Q: What does ML-r2SCAN+rVV10 give for amorphous Hf70Ag15Sn15 oxide (remark: a learned potential made the glass)?
A: The Young's modulus is 132 GPa.

Task: estimate the ML-r2SCAN+rVV10 result for amorphous S0.67Ge0.22In0.11 (remark: a learned potential made the glass).
Answer: Young's modulus 20.4 GPa